Rough figures, taken from calculations and perturbed at random

According to approximate HSE06, As substituting for N paired with substitutional As on the N sublattice in wurtzite GaN has a +1/0 ionization level above the VBM of 1.56 eV.
At the approximate HSE06 level, Al on Hf's site next to Ta on Hf's site in HfO2 (Pca21) (remark: some electrons of Al_Hf–Ta_Hf(-3) may be the host's own) shows a transition level above valence band (-2/-3) of 5.35 eV.
At the approximate HSE06 level, oxygen substituting for selenium paired with a V_W vacancy in bulk 2H-WSe2 shows an energy of the -2/-3 transition above the valence band top of 1.46 eV.
According to approximate HSE06, a complex of B on the C sublattice and Sc at a site normally held by Si at nearest-neighbour separation in 4H-SiC (remark: B_C–Sc_Si can rearrange into a lower defect) has a thermodynamic 0/-1 level above the valence band of 1.1 eV.
At the approximate HSE06 level, Al on Si's site next to N on O's site in hafnon (HfSiO4) shows a position of the -1/-2 level above the VBM of 3.8 eV.
At the approximate HSE06 level, a single N vacancy paired with Ge substituting for Al at nearest-neighbour distance in wurtzite AlN shows a ε(+1/0) above the valence band maximum of 3.23 eV.
According to approximate HSE06, a vacancy of Zn next to a vacancy of Zn in InGaZnO4 (P2/m) (an ordered alloy) (remark: v_Zn–v_Zn(0) can rearrange into a lower defect; v_Zn–v_Zn can rearrange into a lower defect) has a ε(0/-1) above the valence band maximum of 1.54 eV.
According to approximate HSE06, the 1NN complex of the O vacancy with the O vacancy in rutile GeO2 has a ε(+1/0) − E_V of 3.43 eV.
At the approximate HSE06 level, the 1NN complex of Al substituting for Si with an extra H atom between lattice sites in α-quartz SiO2 (remark: Al_Si–H_i(-2) is lower with its parts further apart) shows a thermodynamic 0/-2 level above the valence band of 7.06 eV.
At the approximate HSE06 level, Al on Hf's site next to a vacancy of O in Hf0.5Zr0.5O2 in hafnia's polar orthorhombic form, with Hf and Zr in alternate (001) planes shows a thermodynamic charge transition level (-1/-3) from the valence band of 6.25 eV.
According to approximate HSE06, S replacing a C atom in cubic diamond (C) has a ε(0/-1) − E_V of 5.3 eV.
At the approximate HSE06 level, a nearest-neighbor pair of interstitial H and a N_B substitution in bulk hexagonal BN (remark: some electrons of N_B–H_i(-3) may be the host's own; N_B–H_i(-3) may not be converged) shows a transition level above valence band (-2/-3) of 5.24 eV.
At the approximate HSE06 level, the nearest-neighbour pair of the B vacancy and one C atom in place of a host As atom in cubic BAs (F-43m) shows a -2/-3 ionization level above the VBM of 1.37 eV.
According to approximate HSE06, C on O's site next to Hf on Al's site in sapphire (Al2O3) has a transition level above valence band (0/-1) of 4.21 eV.
According to approximate HSE06, Ge substituting for La adjacent to interstitial H in hexagonal La2O3 (P-3m1) (remark: the host may rearrange around Ge_La–H_i(-2); some electrons of Ge_La–H_i(-3) may be the host's own; the host may rearrange around Ge_La–H_i(-3)) has a ε(-2/-3) above the valence band maximum of 5.1 eV.
According to approximate HSE06, Ti on Si's site in β-Si3N4 has a ε(-1/-2) above the valence band maximum of 4.91 eV.
At the approximate HSE06 level, Si vacancy in silicon shows a ε(+1/0) referenced to the valence band edge of 0.29 eV.
At the approximate HSE06 level, a missing oxygen atom in zircon, ZrSiO4 shows a thermodynamic charge transition level (+2/0) from the valence band of 3.57 eV.
At the approximate HSE06 level, the nearest-neighbour configuration of the Li interstitial and the V_Ge defect in diamond-cubic Ge (remark: the atom fills the vacancy) shows a E(-2/-3) − E_VBM of 0.31 eV.
According to approximate HSE06, the O vacancy and Zr substituting for Y side by side in cubic Y2O3 (Ia-3) has an energy of the +1/0 transition above the valence band top of 5.32 eV.
According to approximate HSE06, the 1NN complex of one Al atom in place of a host Zr atom with N occupying one O site in monoclinic ZrO2 has a ε(+3/+2) above the valence band maximum of 1.52 eV.
According to approximate HSE06, a Ga atom occupying an As site in zinc-blende GaAs has a 0/-1 charge-state transition energy above the VBM of 0.01 eV.
According to approximate HSE06, the N_O-Zn_Sn pair in rutile SnO2 has a +3/+2 thermodynamic level (from VBM) of 2.15 eV.